ML estimates for real and hypothetical materials (not simulated directly).

We ran ML-r²SCAN+rVV10 with HSE06 band edges on a vacant selenium site in Zn2HgCdSe4 [I-42m] (growth conditions giving the lowest defect formation energy) (remark: further charges may be stable) and found that its formation energy with the Fermi level at midgap is 1.7 eV.
We ran ML-r2SCAN on RbCeSiSeS2 [R3c] and found that its K0 is 27 GPa.
We ran ML-r2SCAN on the a-SiO2/a-HfO2 heterostructure with a ternary oxide interlayer of 75 cation% In and 25 cation% Al (remark: a learned potential made the glass; this method failed a lab check; the HfO2 is largely crystalline) and found that its Vth change is -0.10 V.
We ran ML-r²SCAN with HSE06 band edges on a vacant nitrogen site in GaFeN2 [P3m1] (remark: further charges may be stable) and found that its donor level (0/+) above Ev is 1.9 eV.
When Y4BiSbN [I4mm] is calculated with ML-r²SCAN+rVV10, the plasma frequency is 2.8 eV.
When amorphous Hf0.7Al0.3O1.85 on monolayer MoSe2 is calculated with ML-r²SCAN with hybrid band edges (remark: a learned potential made the glass; this method failed a lab check), the electron injection barrier is 1.9 eV.
We ran ML-r²SCAN+rVV10 on NH4Sn(HPO4)F [Pnma] and found that its conduction-band effective mass is 1.0 m_0.
We ran ML-r2SCAN on a neutral Pd vacancy in MnPd6Sn6 [R-3m] (Pd-rich) and found that its ΔEf is 1.1 eV.
When amorphous Zn58In21Ga12Se9 oxide is calculated with ML-r²SCAN+rVV10 (remark: a learned potential made the glass), the Young's modulus (Y) is 93 GPa.
When SrCa2LaTi3S5 [P3m1] is calculated with ML-r2SCAN, the plasma frequency is 2.0 eV.
When Mn7Fe15Si8 [R-3m] is calculated with ML-r2SCAN, the K0 is 195 GPa.
We ran ML-r2SCAN on amorphous WAlSi (atomic ratio W:Al:Si = 27:10:63) (remark: a learned potential made the glass; the modulus is about 15% above a fully relaxed glass's) and found that its Young's modulus (Y) is 165 GPa.
We ran ML-r2SCAN on BaSrV8O18 [P31m] (remark: without LO-TO splitting) and found that its maximum zone-center phonon frequency (no LO-TO splitting) is 943 cm^-1.
We ran ML-r2SCAN on MnBe2GaSe4 [Pmma] and found that its shear modulus of elasticity is 27 GPa.
When a (1-45)-oriented SrSiTeWO9 surface [P-1] (from the bulk band edges) is calculated with ML-HSE06, the IP is 8.8 eV.
When a trigonal BaMg2P2(0001)/orthorhombic As2SO6(001) stack is calculated with ML-r²SCAN+rVV10 with HSE06 band edges, the valence band offset of BaMg2P2 with respect to As2SO6 is 3.3 eV.